Machine-learning estimates for real and hypothetical materials (not first-principles results)

Calculations on LaAgTeO in Amm2 with ML-r2SCAN+rVV10 shifted to the HSE06 gap yield a n∞ of 2.77. With ML-r2SCAN+rVV10 shifted to the HSE06 gap, we obtain for BiSnSe2I in Pnma a n∞ of 3.50. With ML-r2SCAN shifted to the HSE06 gap, we obtain for SrMnIrO6 in P-31c a n∞ of 2.49. With ML-r2SCAN+U shifted to the HSE06 gap, we obtain for HgMoOF4 in Pbcm a n∞ of 2.02.